Surrogate-model predictions for materials that may not exist (not calculations)

With ML-r²SCAN, we obtain for tetragonal CaLaYZn₂ (P4/mbm) an unscreened plasma frequency of 2.71 eV.
With ML-r²SCAN, we obtain for hexagonal La₁₃Al₁₀In₂₀Ni₁₂ (P6̄m2) an unscreened plasma frequency of 2.06 eV.